* RaSb₂F₁₂ in P1̄, triclinic: ML-DFT-HSE06 real part of the refractive index 1.46
* Pt₄Nb₂ZrSb₄ in I4̄2m, tetragonal: ML-DFT-HSE06 real part of the refractive index 4.0
* V₃LaO₉ in C2, monoclinic: ML-DFT-HSE06 real part of the refractive index 1.9
* Sr₂SbNbO₆ in Pmn2₁, orthorhombic: ML-DFT-HSE06 real part of the refractive index 2.1
* Mn3OF5 in Cmmm: ML-DFT-r2SCAN real part of the refractive index 1.9
* TiTa₃MgGd₃O₁₅ in C2/m, monoclinic: ML-DFT-r2SCAN real part of the refractive index 2.2
* Mg2Mn4Te3Se3 in Cm: ML-r²SCAN and r²SCAN+rVV10 real part of the refractive index 2.4
* copper metastannate in Cc, monoclinic: ML-DFT-HSE06 real part of the refractive index 2.1
* anhydrous magnesium sulfate in P2₁/c, monoclinic: ML-HSE06, of the electrons alone, at long wavelengths real part of the refractive index 1.56
* RaB₂O₄ in R3c, rhombohedral: ML-DFT-r2SCAN real part of the refractive index 1.63
* BaS3 in P-421m: ML-DFT-HSE06 real part of the refractive index 2.3
* Hf₃Ba₂S₈ in C2/m, monoclinic: ML-DFT-r2SCAN real part of the refractive index 2.4
* NbNdNaRbO₅ in P4/nmm, tetragonal: ML-DFT-HSE06 real part of the refractive index 1.8
* SnMn₂CdO₆ in Cm, monoclinic: ML-DFT-HSE06 real part of the refractive index 2.3
* YVO2(SeO3)2 in Aem2: ML-DFT-HSE06 real part of the refractive index 2.0
* dilithium sulfate in Cmcm, orthorhombic: ML-DFT-r2SCAN real part of the refractive index 1.55
* Ge₄SeS₃ in P1̄, triclinic: ML-r²SCAN and r²SCAN+rVV10 real part of the refractive index 3.3
* TiZr₂HfO₈ in P1, triclinic: ML-DFT-HSE06 real part of the refractive index 2.2
* Mo₂BaO₄ in Pnma, orthorhombic: ML-r²SCAN+U and HSE06 real part of the refractive index 2.3
* SnHfO₄ in I4₁/amd, tetragonal: ML-PBE0, of the electrons alone, at long wavelengths real part of the refractive index 2.0
* ZnLaPO in P4/nmm, tetragonal: ML-DFT-HSE06 real part of the refractive index 2.8
* TlBa2LaF8 in I-4m2: ML-DFT-r2SCAN real part of the refractive index 1.60
* BaGeN₂ in P2₁/c, monoclinic: ML-DFT-r2SCAN real part of the refractive index 2.3
* Li3TaO4 in I-43m: ML-DFT-r2SCAN real part of the refractive index 1.9